Estimates from a network trained on simulations (not calculations)

We ran ML-r²SCAN on Sc5Al3CuRh (P4/mmm) and found that its elastic stiffness constant C44 is 76 GPa.
We ran ML-r²SCAN on a neutral Ni vacancy in Y8NiCu2 (C2/m) (Ni-rich) and found that its formation energy before relaxation is 1.7 eV.
We ran ML-r²SCAN on TaPd5Al4 (P4/mmm) and found that its elastic stiffness constant C12 is 152 GPa.
When CuNiSbO6 (C2/c) is calculated with ML-r²SCAN, the predicted minimum direct energy gap is 0.5 eV.
When W6MoSe6S8 (R3) (300 K) is calculated with ML-r2SCAN+rVV10, the % of heat-carrying phonon scattering from 4ph processes is 2.2.
When FrCuF3 (C2/c) is calculated with ML-r2SCAN and HSE06, the reflectivity below the band gap is 0.050.
We ran ML-r2SCAN and r2SCAN+rVV10 on Sr2ZnAsSb (R-3) and found that its electronic part of the polarisability (αel) is 28 Å³ per formula unit.
When Nb4GeIn2N (P-6m2) is calculated with ML-r²SCAN, the reflectivity at 650 nm is 51 %.